compound; space group; case; theory; result
Sr3FeIr2O9; P6_3/mmc; -; ML-r²SCAN+U; elastic constant C33 263 GPa
CsCuMgF6; Cm; -; ML-r²SCAN+U; splitting between the top valence band and the next same-spin band 0.007 eV
K2CeSb2S6; C2/m; at T = 300 K; ML-r²SCAN+rVV10; wave-like tunneling share of κ_L in percent 17.8
Sr2PdRu; P2_1/m; -; ML-DFT (r2SCAN); spectral reflectance R(λ) at 633 nm 45.8 %
NaAl3As2Se2; P-4m2; -; ML-DFT (r2SCAN); cohesive energy E_c 3.70 eV per atom
YSc8AlCu6; Pmmm; -; ML-DFT (r2SCAN); resistivity–mean free path product along the worst axis 27.9 ×10⁻¹⁶ Ω m²
LuNiPt4; Cmcm; -; ML-DFT (r2SCAN); RMS Fermi velocity 3.70 ×10⁵ m/s
BaNi2SbP; P-3m1; -; ML-DFT (r2SCAN); elastic constant C11 127 GPa